According to ML-r2SCAN+rVV10, Ba2LaSe3 in P-3m1 has a Young's modulus E of 71 GPa.
At the ML-r2SCAN level, Ru5AlSi4 in P4/mmm shows a Young's modulus E of 297 GPa.
At the ML-r2SCAN level, FeTa2N3 in P2_1/c shows a Young's modulus E of 370 GPa.
According to ML-r2SCAN, CaTa2Al4 in I4/mmm has a Young's modulus E of 180 GPa.
According to ML-r2SCAN+rVV10, In2TiS5 in P-1 has a Young's modulus E of 64 GPa.
At the ML-r2SCAN level, BaMg4Ag2Zn in R-3m shows a Young's modulus E of 41.1 GPa.
According to ML-r2SCAN, ScMn2Mg5 in I4/mmm has a Young's modulus E of 82 GPa.
According to ML-r2SCAN, Tm2Ni3N6 in Cmmm has a Young's modulus E of 203 GPa.
According to ML-r2SCAN, NaAgI2 in R-3m has a Young's modulus E of 22.4 GPa.
At the ML-r2SCAN level, Sc4SiPd in C2/c shows a Young's modulus E of 79 GPa.
According to ML-r2SCAN+rVV10, TlI2Cl5 in P2_1 has a Young's modulus E of 13.9 GPa.
At the ML-r2SCAN level, Ce8MgGa4CoSi in Pnma shows a Young's modulus E of 67 GPa.
According to ML-r2SCAN+rVV10, Tl2Te3O7 in P-1 has a Young's modulus E of 38.8 GPa.
According to ML-r2SCAN, Sr2MgSi2O7 in P-421m has a Young's modulus E of 123 GPa.
At the ML-r2SCAN+U+rVV10 level, AuMn5O12 in C2/m shows a Young's modulus E of 115 GPa.
At the ML-r2SCAN level, CuTi4Mo5 in I-4m2 shows a Young's modulus E of 135 GPa.
At the ML-r2SCAN level, Ge3Se2S2 in P-1 shows a Young's modulus E of 25.6 GPa.
At the ML-r2SCAN level, Au4Bi5P3 in P1 shows a Young's modulus E of 39.7 GPa.
According to ML-r2SCAN, BeFeNi2Ir9Ru12 in P1 has a Young's modulus E of 448 GPa.
At the ML-r2SCAN level, Sc3Ag4 in C2/m shows a Young's modulus E of 92 GPa.
At the ML-r2SCAN level, LiGdTi2O6 in Pmn21 shows a Young's modulus E of 210 GPa.
At the ML-r2SCAN level, Ge3Te4 in Fd-3m shows a Young's modulus E of 23.5 GPa.
According to ML-r2SCAN+rVV10, La3Mn3Bi in P6_3/m has a Young's modulus E of 59 GPa.
At the ML-r2SCAN level, Sr3Mg3In in Cmcm shows a Young's modulus E of 38.5 GPa.
At the ML-r2SCAN level, FeZnN2 in R-3 shows a Young's modulus E of 100 GPa.
According to ML-r2SCAN, Zn2CoAg in Pmmm has a Young's modulus E of 115 GPa.
At the ML-r2SCAN+rVV10 level, NdTa18V3Cd2Pd4 in Cmcm shows a Young's modulus E of 165 GPa.
At the ML-r2SCAN+rVV10 level, Mg2MnFeCu3Se7 in P-1 shows a Young's modulus E of 45.8 GPa.
At the ML-r2SCAN+rVV10 level, C16H12FeAs6S4 in P2_1/c shows a Young's modulus E of 23.2 GPa.
At the ML-r2SCAN level, MgGd4Bi4O13 in C2/m shows a Young's modulus E of 96 GPa.
According to ML-r2SCAN, KFe4B4 in P4_2/n has a Young's modulus E of 235 GPa.
At the ML-r2SCAN level, Sn5TiC3 in P2_1 shows a Young's modulus E of 75 GPa.